Approximate values from a learned model for real and hypothetical materials (not first-principles results)

crystal & space group & system & functional & remark & result \\
\hline
C14H10Br2Cu2N4 & #4 & - & ML-r²SCAN & - & effective hole mass 10.7 m₀ \\
SrGa2SnSb3Ir & #164 & - & ML-r²SCAN & - & modulus of elasticity in shear 32.4 GPa \\
LiZnN (110) grown on PbZrO3 (001) & - & - & ML-r²SCAN+rVV10 & this method failed a lab check & work of separation per unit area 2.34 J/m² \\
Hf3Zn4Pt3O16 & #12 & - & ML-r²SCAN, quasi-harmonic to first order & - & αV/3 at room temperature (r2SCAN) 3.8 10⁻⁶/K \\
CsCl-type ErMg & - & - & ML-r²SCAN & - & formation enthalpy -0.07 eV per atom \\
Nb4Pt5Sn5 & I-4 & - & ML-HSE06 & - & estimated energy gap 1.25 eV \\
(La2O3)0.299(SiO2)0.571(WO3)0.13 glass & - & - & ML-r²SCAN+rVV10 & a learned potential made the glass & Young modulus 69 GPa \\
crystalline Hf3ZrN4 on amorphous ZrO2 & - & - & ML-r²SCAN & a learned potential made the glass & ideal work of separation with unrelaxed surfaces 2.94 J/m² \\
AgAlTeS & I212121 & - & ML-r²SCAN and r²SCAN+rVV10 & - & static relative permittivity 9.0 \\
ZrHSeBr & #160 & - & ML-HSE06 & - & estimated energy gap 2.49 eV \\
Au6W2TeO18 & #150 & - & ML-r²SCAN+rVV10 & - & bulk modulus 73 GPa \\
amorphous B51W33H16 at 2.924 g/cm³ & - & - & ML-r²SCAN+rVV10 & a learned potential made the glass & energy of formation ΔEf 0.29 eV per atom \\
BL CrSe2 & - & - & ML-r²SCAN+rVV10 & this method failed a lab check & separation energy per unit area 0.441 J/m² \\
TeGe3As3 & #62 & - & ML-r²SCAN+rVV10 & - & bulk modulus 29.4 GPa \\
BiGe3Te6(010) surface & #11 & - & ML-r²SCAN+rVV10 & - & E_surf 0.30 J/m² \\
La8LuSc5Al2O24 & #2 & - & ML-r²SCAN & - & static relative permittivity 31.1 \\
K2TiO3 & #63 & - & ML-r²SCAN+rVV10 & - & bulk modulus 65 GPa \\
TiS3 & #11 & Cu_i defect & an ML model of the study of a defect (r²SCAN+rVV10, against HSE06's band edges) & further charges may be stable & mid-gap defect formation energy in the most favourable chemical-potential limit 0.87 eV \\
ZnGeAsSb & #24 & - & ML-HSE06+D3 & - & estimated energy gap 0.50 eV \\
LaH2 (111) grown on PbZrO3 (001) & - & - & ML-r²SCAN+rVV10 & this method failed a lab check & work of separation per unit area 1.53 J/m² \\
Sr2PtGa4Sn2(001) surface & #139 & - & ML-RPBE & - & O adsorption energy (RPBE) -0.16 eV \\
Tl3CrS6 & R-3 & - & ML-r²SCAN+U and HSE06 & - & electronic dielectric constant 9.4 \\
Zn3Ga4Cu3Ag6 & #12 & - & ML-r²SCAN & - & Drude plasma energy ħΩ_p 6.68 eV \\
Cs2K7Np2Br2O9 & #62 & - & ML-r²SCAN+rVV10 & - & effective hole mass 48 m₀ \\